Estimated by a model fitted to DFT

crystal; functional; remark; work of separation [J/m²]
hexagonal TaSi₂(0001)/cubic GaSb(111)A interface; ML-predicted r2SCAN+rVV10; this method failed a lab check: work of separation; 1.56
tetragonal Nb₅Si₃(101)/hexagonal HfB₂(11-20) interface; ML-predicted r2SCAN+rVV10; -; 4.44
Cmcm CrB(111) on Pm-3m MgAg(100); ML-predicted r2SCAN+rVV10; -; 2.55
hexagonal Ti(0001)/tetragonal Mg₂NF(001) interface; ML-predicted r2SCAN+rVV10; this method failed a lab check: work of separation; 2
cubic LaZn(100)/cubic CaS(100) interface; ML-predicted r2SCAN+rVV10; this method failed a lab check: work of separation; 0.88
interface between Na(110) and rock salt-type KCl(001); ML-predicted r2SCAN+rVV10; this method failed a lab check: a work of adhesion's change between two substrates; 0.17
cubic ThRh₃(100)/cubic ZrIr₃(100) interface; ML-predicted r2SCAN+rVV10; -; 6.33
cubic VTc(110)/cubic LaPd₃(100) interface; ML-predicted r2SCAN+rVV10; -; 4
cubic TiC(100)/rhombohedral Ti₂O₃(11-20) interface; ML-predicted r2SCAN+rVV10; -; 2.53
orthorhombic KO(110)/cubic KH(110) interface; ML-predicted r2SCAN+rVV10; -; 0.43
hexagonal La₁₀Si₈O₃(10-10)/monoclinic SrAl₄O₇(100) interface; ML-predicted r2SCAN+rVV10; this method failed a lab check: work of separation; 1.06
cubic YbPd(111)/orthorhombic Cu₂SnTe₃(101) interface; ML-predicted r2SCAN+rVV10; -; 1.95